These calculated values have been blurred a little, so none is exact.

The approximate HSE06 number for the donor level (0/1+) above E_v of H_{i}-Ga_{As} in ZB gallium monoarsenide is about 0.49 eV.
Result for C_{Si}-As_{Si} in diamond cubic elemental silicon, approximate HSE06 level, acceptor level (1-/0) above E_v: 1.08 eV.
In this work, the donor level (0/1+) above E_v for N_{O}-Ga_{In} in bixbyite diindium trioxide at the approximate PBE0 level is about 2.0 eV.
At the approximate PBE0 level, the transition level (3+/5+) above E_v for C_{O}-Al_{Zr} in monoclinic zirconium(IV) oxide (remark: the host may rearrange around Al_Zr–C_O(+5); Al_Zr–C_O(+5) may not be converged) is 2.76 eV.
The donor level (0/1+) above E_v that approximate r²SCAN assigns to Be on B's site next to Si on B's site in h-BN (P63/mmc) is -0.1 eV.
Note that the approximate r²SCAN acceptor level (1-/0) above E_v for the S_{N} defect in wurtzite aluminium nitride (P63mc) (remark: at or just beyond a band edge in HSE06) is about 5.1 eV.
Within the approximate HSE06 approximation, the donor level (0/1+) above E_v for Va_{N}-S_{N} in boron nitride (BN) (F-43m) (remark: S_N–v_N(0) can rearrange into a lower defect; S_N–v_N can rearrange into a lower defect) takes the value about 3.5 eV.
For the acceptor level (1-/0) above E_v of N_{O}-C_{O} in alpha-quartz silicon(IV) oxide (remark: C_O–N_O(-1) has rearranged away from the named sites; C_O–N_O(-1) may not be converged), approximate PBE0 yields 6.20 eV.
For Va_{Si}-F_{C} in 4H-carborundum, approximate r²SCAN gives the double donor level (1+/2+) above E_v as about 0.9 eV.
[approximate HSE06] The acceptor level (1-/0) above E_v for Va_{Si}-Zr_{Si} in alpha-quartz silicon(IV) oxide (remark: Zr_Si–v_Si can rearrange into a lower defect) is 2.37 eV.
Property: transition level (4-/2-) above E_v; system: O_{i}-Ge_{Zr} in monoclinic zirconium(IV) oxide (P21/c); approximate PBE0 value: 4.13 eV.
